Properties predicted by machine learning for possibly hypothetical materials (not simulated directly):

We ran ML-DFT (r2SCAN) on monoclinic Sc₃AsSe₆(111̄) [C2/c] and found that its surface energy is 0.32 J m-2. When the (0001) surface of MgCdI4 [R-3m] is calculated with ML-r²SCAN+rVV10, the surface energy is 0.09 J m-2. We ran ML-DFT (r2SCAN) on the (041) surface of LaPtSn2 [Cmcm] and found that its surface energy is 0.84 J m-2. When orthorhombic Dy₂W₂O₉(021) [Pbcn] is calculated with ML-DFT (r2SCAN), the surface energy is 0.82 J m-2. We ran ML-r²SCAN+rVV10 on rhombohedral ScRhO₃(112̄0) [R3c] and found that its surface energy is 2.20 J m-2. When orthorhombic TiW₂Ge₆(001) [C222] is calculated with ML-DFT (r2SCAN), the surface energy is 1.41 J m-2. When orthorhombic CsAuBi(010) [Pnma] is calculated with ML-r²SCAN+rVV10, the surface energy is 0.32 J m-2. When hexagonal SmPdSi(101̄0) [P6₃/mmc] is calculated with ML-DFT (r2SCAN), the surface energy is 1.67 J m-2. We ran ML-DFT (r2SCAN) on trigonal BaAgC(112̄2) [P3̄m1] and found that its surface energy is 0.49 J m-2. We ran ML-r²SCAN+rVV10 on trigonal Na₂MgSbBr(0001) [P3̄m1] and found that its surface energy is 0.29 J m-2. We ran ML-r²SCAN+rVV10 on the (0001) surface of Sr6Hf3N8F2 [R-3m] and found that its surface energy is 0.38 J m-2. When the (01-12) surface of Th2OsBr2 [R-3m] is calculated with ML-DFT (r2SCAN), the surface energy is 0.26 J m-2. We ran ML-r²SCAN+rVV10 on the (100) surface of Sr6Y3Ru2O6 [C2/m] and found that its surface energy is 0.73 J m-2. When cubic Nb₃P(321) [Pm3̄n] is calculated with ML-DFT (r2SCAN), the surface energy is 2.22 J m-2. We ran ML-DFT (r2SCAN) on the (0001) surface of Rb3YSb2O6 [R3m] and found that its surface energy is 0.34 J m-2. When trigonal MgCl₂·6H₂O(101̄0) [P321] is calculated with ML-r²SCAN+rVV10, the surface energy is 0.29 J m-2. When rhombohedral Sr₆LiTiP₂₃(101̄1) [R3] is calculated with ML-DFT (r2SCAN), the surface energy is 0.39 J m-2. When the (10-10) surface of PrNi5Sn [P63/mmc] is calculated with ML-DFT (r2SCAN), the surface energy is 1.53 J m-2. When tetragonal SrNiSi₃(100) [I4mm] is calculated with ML-DFT (r2SCAN), the surface energy is 0.95 J m-2. We ran ML-DFT (r2SCAN) on orthorhombic Zr₂O(100) [Pbcn] and found that its surface energy is 1.82 J m-2. When rhombohedral Ba₂Bi₂CuTi₃O₁₂(101̄4) [R3̄] is calculated with ML-DFT (r2SCAN), the surface energy is 0.77 J m-2. When hexagonal CsW₃Te₃(123̄0) [P6₃/m] is calculated with ML-r²SCAN+rVV10, the surface energy is 0.30 J m-2. When tetragonal Ti₂FeSn(100) [P4₂/mmc] is calculated with ML-DFT (r2SCAN), the surface energy is 1.64 J m-2. We ran ML-DFT (r2SCAN) on the (110) surface of Tl3MnO4 [Pmn21] and found that its surface energy is 0.14 J m-2.